ML-r²SCAN predicts that ScHfN2 (Pmmn) has an intrinsic resistivity at 300 K of 12.6 micro-ohm cm.

ML-r²SCAN gives Mg2PdO4 (C2/m, no. 12) a mean linear CTE at 300 K of 7.1 ppm/K.

ML-r²SCAN gives BaNiZn3 (Imma, no. 74) an E_form of -0.22 eV atom⁻¹.

ML-r²SCAN+rVV10 predicts that monolayer ZrNCl on Bi(01-12) has an unrelaxed work of separation W_sep of 0.25 J m⁻².

ML-r²SCAN on a learned potential's paths gives oxygen vacancy migration in La2Hf2O7 (Fd-3m, no. 227) (ion charge: -2, path: the easiest) an E_m of 0.75 eV.

ML-r²SCAN+rVV10 gives PS (P21/c, no. 14) a shear modulus of 6.5 GPa.

ML-r²SCAN gives Ba and Si on each other's sites in BaSi2 (P4332, no. 212) (charge: 0) a swap energy ΔE_swap for two nearby atoms of 4.70 eV.

ML-r²SCAN+rVV10 gives melt-quenched amorphous AlAsSe (atomic ratio Al:As:Se = 18:8:74) (remark: a learned potential made the glass) an E-modulus of 18.4 GPa.

ML-HSE gives Sr2AuO2Cl (R-3m, no. 166) an estimated band-gap energy of 4.15 eV.

ML-r²SCAN gives the (01-18) facet of Hf4Mn2CoSn (R-3m, no. 166) a surface formation energy of 1.66 J m⁻².

ML-r²SCAN predicts that BaGeTe3 (P21/c, no. 14) has a bulk modulus B of 20.5 GPa.

ML-r²SCAN gives amorphous Ti64Se19Al17 oxide (remark: a learned potential made the glass) a formation energy per atom of -2.62 eV atom⁻¹.

ML-r²SCAN gives TmNi4Ag (F-43m, no. 216) a plasma energy of 3.50 eV.

ML-r²SCAN with HSE06's shift gives melt-quenched amorphous Sr35Na10Si5O50 (remark: a learned potential made the glass; this method failed a lab check) an estimated optical band gap E_g from the Tauc plot of 3.85 eV.

ML-HSE gives Cu2As2O7 (C2/c) an electronic dielectric constant of 3.37.

an ML model of a dielectric-dependent hybrid+SOC predicts that the junction between β-Al0.75In0.25GaO3 and β-(Al0.25Ga0.75)2O3, coherently strained to (−201)-oriented β-AlGaO3 (remark: this method failed a lab check) has a CBM of β-Al0.5Ga1.5O3 relative to β-Al0.75In0.25GaO3 of -0.13 eV.

ML-r²SCAN+rVV10 with HSE06 band edges gives the V2B3(111) (Cmcm)/MgO(100) (Fm-3m) interface (remark: this method failed a lab check) a barrier height Φ_Bn of 3.29 eV.

ML-r²SCAN predicts that K2Mg2Ge2O7 (P-31m, no. 162) has an estimated band-gap energy of 4.50 eV.

ML-HSE predicts that K3Rb2Sb5S10O40 (P4/nmm) has an estimated band-gap energy of 5.37 eV.

ML-r²SCAN predicts that the (10-10) surface of SrCaY3Zn2Au5 (P3) has a surface formation energy of 1.01 J m⁻².

ML-HSE06, on the structure from r²SCAN+U gives Mg2NiWO6 (I4/m, no. 87) an electronic dielectric constant of 4.26.

ML-r²SCAN+U predicts that NiGaFeO4 (Imma, no. 74) (remark: without LO-TO splitting) has a highest optical phonon frequency at Γ of 696 cm-1.

ML-HSE gives V_Se in MgAl2Se2S2 (R-3m, no. 166) (remark: further charges may be stable) a transition level ε(0/-1) measured from the VBM of 2.61 eV.

ML-r²SCAN+rVV10 with HSE06 band edges gives Fm-3m Cu(100) on P-3m1 BaMg2As2(0001), fit 2 (remark: this method failed a lab check) a barrier height Φ_Bn of 0.38 eV.

ML-GGA-PBEsol gives LaAl2 (Fd-3m, no. 227) an intrinsic resistivity at 300 K of 48 micro-ohm cm.

ML-r²SCAN with hybrid band edges predicts that amorphous AlO1.29N0.14/Si (remark: a learned potential made the glass; this method failed a lab check) has a conduction-band offset ΔE_c (Al1O1.29N0.14 relative to Si) of 1.41 eV.

ML-DD-RSH-CAM predicts that Te vacancy in Ba2SrTe4 (Fdd2) (remark: further charges may be stable) has a transition level ε(+1/0) measured from the VBM of 0.64 eV.

ML-r²SCAN+rVV10 predicts that Ir2Te5 (P1, no. 1) has a plasma energy of 1.22 eV.

ML-HSE06+SOC gives the junction between GaP and HgZnS (Hg content 62.5%), coherently strained to (001)-oriented Si0.5Ge0.5 (remark: this method failed a lab check) a VBM of GaP relative to Hg0.625Zn0.375S of 0.43 eV.

ML-r²SCAN+rVV10 with HSE06 band edges predicts that the Al(100) (Fm-3m)/BaSnO3(100) (Pm-3m) interface, fit 3 (remark: this method failed a lab check) has a barrier height Φ_Bn of -0.69 eV.

ML-HSE predicts that RbAg(SH)2 (P21/m, no. 11) has an estimated band-gap energy of 3.25 eV.

ML-r²SCAN gives CaRuGa4 (F-43m) an intrinsic resistivity at 300 K of 69 micro-ohm cm.